Task: estimate the ML-DFT-r2SCAN result for N₁₂Ni₄OP₆ (C2/m, #12) (temp. 300 K).
Answer: frequency at 90% cumulative lattice thermal conductivity 201 1/cm